Approximate values from a learned model for real and hypothetical materials (not calculations).

compound  method  remark  formation energy [eV/atom]
amorphous Si60N25Hf15 oxide  ML-r2SCAN+rVV10  a learned potential made the glass  -2.8
amorphous Si61Cu33Pb6 oxynitride with 73% N  ML-r2SCAN+rVV10  a learned potential made the glass  -1.2
Al23.8Si20.2O15.7N40.3 glass  ML-r2SCAN+rVV10  a learned potential made the glass  -1.7
(Hf0.57Zr0.3Te0.13)O2 glass  ML-r2SCAN+rVV10  a learned potential made the glass  -3.4